Surrogate-model predictions

| formula | space group | system | theory | result |
|---|---|---|---|---|
| α-Al2O3 | - | 1NN complex of Be on the Al sublattice with N on the O sublattice | ML-HSE06 | binding energy (positive if they attract) (Be_Al(-1) + N_O(+1) → Be_Al–N_O(0)) 1.17 eV |
| 4H-SiC | - | In occupying one C site next to Re at a site normally held by Si | ML-HSE06 | energy lowering upon pairing, In_C(0) + Re_Si(+1) → In_C–Re_Si(+1) 1.66 eV |
| tetragonal SrTiO3 | - | C on Ti's site next to Cl on O's site | surrogate HSE06 | charge-conserving binding energy for C_Ti(+1) + Cl_O(+1) → C_Ti–Cl_O(+2) 0.8 eV |
| rhombohedral LaAlO3 | R-3c | one Sr atom in place of a host La atom and a single Nb atom replacing La side by side | surrogate HSE06 | binding energy in the neutral charge state 3.97 eV |
| α-quartz SiO2 | - | K_Si-V_O pair | ML-predicted HSE06 | charge-neutral pair binding energy 6.18 eV |
| A-type La2O3 | - | C_La substitution paired with silicon at a lanthanum site | estimated HSE06 | defect-pair binding energy for C_La(-5) + Si_La(-1) → C_La–Si_La(-6) 0.88 eV |
| cubic BN | - | Cl on the N sublattice paired with Cl substituting for N at nearest-neighbour distance | surrogate HSE06 | binding energy (positive if they attract) (Fermi level at the valence band's top) -2.33 eV |
| diamond cubic Si | Fd-3m | Sn on Si's site next to interstitial vanadium (V, which isn't a vacancy) | estimated HSE06 | binding energy of the complex (positive means attraction) for (Sn$_{Si}$–vanadium$_{i}$)$^{+2}$ formed from Sn$_{Si}^{0}$ + vanadium$_{i}^{+2}$ 0.13 eV |
| β-Si3N4 | - | Li_i defect directly beside La at a site normally held by Si | surrogate HSE06 | binding energy at E_F = the valence band's top 0.16 eV |
| zinc-blende InP | F-43m | iron interstitial beside a Cr_i interstitial | ML-HSE06 | energy gain upon Cr_i(+1) + Fe_i(0) → Cr_i–Fe_i(+1) 0.45 eV |
| anatase TiO2 | - | Zr-on-Ti substitution in the first coordination shell of Se at a site normally held by O | ML-predicted HSE06 | charge-conserving binding energy for Se_O(+8) + Zr_Ti(0) → Se_O–Zr_Ti(+8) -0.13 eV |
| IGZO (InGaZnO4) | #10 | complex formed by an O interstitial and vanadium at an interstitial site, ordered alloy phase | surrogate HSE06 hybrid DFT | E_bind (positive means attraction) for neutral defects 2.04 eV |
| bulk 2H-MoS2 | - | B on Mo's site next to interstitial Fe | ML-predicted HSE06 | pair binding energy (B_Mo(-1) + Fe_i(+1) → B_Mo–Fe_i(0)) 2.06 eV |
| zinc-blende GaAs | - | F on As's site next to a vacancy of As | ML-estimated HSE06 | binding energy for F_As(+2) + v_As(+1) → F_As–v_As(+3) 0.13 eV |
| cubic diamond (C) | - | K_i interstitial beside a phosphorus atom occupying a carbon site | estimated HSE06 | binding energy of the 0 complex 1.08 eV |
| beta-Ga2O3 | - | empty O lattice site directly beside one Mo atom in place of a host Ga atom | ML-predicted HSE06 | complex binding energy for total charge +1 0.3 eV |
| cuprite Cu2O | - | complex of substitutional Al on the Cu sublattice and interstitial Mn | ML-predicted HSE06 | binding energy of the pair in charge state +2 -0.1 eV |
| wurtzite ZnO | - | F at a site normally held by O in the first coordination shell of substitutional Si on the Zn site | estimated HSE06 | binding energy in the neutral charge state -1.35 eV |
| monoclinic ZrO2 | P21/c | Te on O's site next to Ti on Zr's site | surrogate HSE06 | binding energy for E_F pinned at the conduction band's bottom 0.83 eV |
| alpha-GaN | - | Sc_Ga-N_i pair | surrogate HSE06 | binding energy associated with Sc_Ga(0) + N_i(+2) → Sc_Ga–N_i(+2) 0.28 eV |
| HfZrO4 | Pc | B substituting for Hf paired with an extra, interstitial O atom, an ordered alloy | surrogate HSE06 | complex binding energy, B_Hf(-1) + O_i(-2) → B_Hf–O_i(-3) 0.6 eV |
| tetragonal GeO2 | - | first-neighbour pair formed by Li occupying one Ge site and Sn occupying one Ge site | ML-HSE06 | reaction energy gain for Li_Ge(-1) + Sn_Ge(0) → Li_Ge–Sn_Ge(-1) 0.22 eV |
| fluorite CeO2 | - | substitutional nitrogen on the oxygen sublattice paired with nitrogen replacing an oxygen atom | ML-estimated HSE06 | E_B (neutral) 0.94 eV |
| 3C-GaP | - | S on P's site next to interstitial Ni | surrogate HSE06 | defect-pair binding energy for S_P(+1) + Ni_i(0) → S_P–Ni_i(+1) 0.07 eV |